BaAg<sub>2</sub>GeS<sub>4</sub> (#121) by ML-DFT (r2SCAN) => shear modulus μ 20 GPa
elemental iron (Fe) (#166), isolated Pt impurity by ML-r2SCAN+rVV10 => impurity solution energy relative to its pure element -0.3 eV
trigonal MgCl<sub>2</sub>(0001)/rhombohedral CaCN<sub>2</sub>(01-12) interface by ML-r2SCAN+rVV10 (remark: this method failed a lab check) => work of interfacial separation 0.2 J m-2
film of tetragonal NbPd<sub>3</sub>(001) on cubic TiCoSb(100) by ML-r2SCAN+rVV10 with HSE06 band edges (remark: this method failed a lab check) => n-type barrier height 0.6 eV
Ba<sub>3</sub>Mo<sub>2</sub>O<sub>9</sub>(01-15) slab (#166), from the bulk band edges by ML-DFT (r2SCAN) => ionization potential 6.5 eV
Na<sub>2</sub>Zn<sub>2</sub>Ni<sub>9</sub>IrO<sub>14</sub> (#2) by ML-r2SCAN+U => m<sub>e</sub>* 4 m_0
Na<sub>2</sub>AlO(ScO<sub>3</sub>) (#14) by ML-DFT (r2SCAN) (remark: without LO-TO splitting) => highest-frequency Γ mode without LO–TO splitting 846 cm⁻¹
yttrium in molybdenum at 450 K by ML-DFT (r2SCAN) => ΔG<sub>seg</sub> (bulk → GB) -1.5 eV
orthorhombic SiS<sub>2</sub>(100)/hexagonal SrAgP(0001) junction by ML-r2SCAN+rVV10 with HSE06 band edges => E<sub>v</sub>(SiS<sub>2</sub>) - E<sub>v</sub>(SrAgP) -3.6 eV
Mg<sub>2</sub>Ni<sub>3</sub>P (#164), Mg/P site exchange, charge: 0 by ML-DFT (r2SCAN) => formation energy of a close antisite pair 1.4 eV
thallium in silver at 750 K by ML-DFT (r2SCAN) => ΔG<sub>seg</sub> (bulk → GB) -0.2 eV
RbCuO(AsO4) (P-1) by ML-r2SCAN+U => hole effective mass m<sub>h</sub>* 6 m_0
niobium monotelluride (NbTe) (#162), V<sub>Te</sub> migration, path: the easiest by ML-r2SCAN on a learned potential's paths => barrier height for migration 1.6 eV
monolayer MoSe<sub>2</sub> with an amorphous Hf<sub>0.5</sub>Ga<sub>0.5</sub>O<sub>1.5</sub>As<sub>0.17</sub> overlayer by ML-r2SCAN with hybrid band edges (remark: a learned potential made the glass; this method failed a lab check) => conduction band offset (Hf<sub>0.5</sub>Ga<sub>0.5</sub>O<sub>1.5</sub>As<sub>0.17</sub> minus MoSe<sub>2</sub>) 1.2 eV
I-42d CuGaS2(110) on P63/mmc MoS2(0001) by ML-r2SCAN+rVV10 with HSE06 band edges => E<sub>v</sub>(CuGaS<sub>2</sub>) - E<sub>v</sub>(MoS<sub>2</sub>) -0.3 eV
Cs2AgCuF6 (Fm-3m) by ML-DFT (r2SCAN) => hole effective mass m<sub>h</sub>* 0.9 m_0
HfRh on top of ZnO(000-1) by ML-r2SCAN with HSE06 band edges (remark: this method failed a lab check) => n-type barrier height 0.0 eV
TlC<sub>3</sub>H<sub>2</sub>S (#2) by ML-DFT (r2SCAN) => bulk modulus B<sub>0</sub> 18 GPa
SbSi<sub>7</sub> (#215), Si/Sb site exchange, charge: 0 by ML-DFT (r2SCAN) => formation energy of a close antisite pair -0.1 eV
CdInPS (#156), at 300 K by ML-DFT (r2SCAN) => lattice contribution to thermal conductivity in the isotopically pure limit 21 W m-1 K-1
scheelite-type scandium(III) phosphate, P-on-Sc antisite (P<sub>Sc</sub>) by ML-r2SCAN with HSE06 band edges (remark: further charges may be stable) => transition level ε(+1/0) measured from the VBM 2.2 eV
tetragonal HgCdTe<sub>2</sub>(001) [zincblende (100)]/hexagonal WSe<sub>2</sub>(0001) junction by ML-r2SCAN+rVV10 with HSE06 band edges => E<sub>v</sub>(HgCdTe<sub>2</sub>) - E<sub>v</sub>(WSe<sub>2</sub>) 0.1 eV
cubic RuS<sub>2</sub>(100)/cubic Si(100) interface, fit 2 by ML-r2SCAN+rVV10 (remark: this method failed a lab check) => work of interfacial separation 1.9 J m-2
CsCrV<sub>2</sub>O<sub>7</sub> (#13) by ML-hybrid DFT (HSE06) => high-frequency relative permittivity 4.2